# Surrogate-model predictions for real and hypothetical materials (not calculations)

[ML-r2SCAN+rVV10 with HSE06 band edges] CaSnF6(01-12) [R-3]/K2HgO2(001) [I4/mmm] heterojunction: valence band step from the substrate to the film = -6.58 eV
[ML-DD-RSH-CAM] tetragonal Al2GeSe (space group I-42d), Al-site Si (remark: further charges may be stable): trap level E_t − E_v (0/+) = 1.67 eV
[ML-r2SCAN+rVV10 with HSE06 band edges] P6222 NbGe2(0001) on P3121 Te(10-10) (remark: this method failed a lab check): Schottky barrier Φ_n = 0.33 eV
[ML-DFT-r2SCAN] ZrO2 with a Tc metal gate (remark: a learned potential made the glass; this method failed a lab check): effective work function of the metal on the dielectric = 4.23 eV
[ML-HSE06+SOC] Si0.21875Ge0.78125/Si0.125Ge0.875 heterostructure grown on Si0.75Ge0.25(001) (remark: this method failed a lab check): valence band step from the second layer to the first layer = -0.10 eV
[ML-r2SCAN+rVV10 with HSE06 band edges] Ba2ZrS4(001) [I4/mmm]/GaAs(110) [F-43m] heterojunction: valence band step from the substrate to the film = -1.30 eV
[ML-DFT-r2SCAN] orthorhombic FeIr2Si3 (131) surface (space group Cmmm): workfunction = 4.90 eV
[ML-r2SCAN+rVV10] NaAg2AsS4 (space group I-42m): hole effective mass = 0.87 mₑ
[ML-r2SCAN+rVV10] Ag2GeTe3 (space group Cmc21), at 300 K: κ_L (isotopically pure) = 0.54 W/m·K
[ML-r2SCAN+rVV10] La(111) on MoB(110) (remark: this method failed a lab check): ideal work of separation = 3.12 J m⁻²
[ML-DFT-HSE06] orthorhombic Bi2Sn3Se6 (space group Pnma), Bi-on-Sn antisite (remark: further charges may be stable): acceptor ionization energy (-/0) = 0.85 eV
[ML-r2SCAN+rVV10] hexagonal Cs6PbS4 (11-20) surface (space group P63mc): IP = 2.40 eV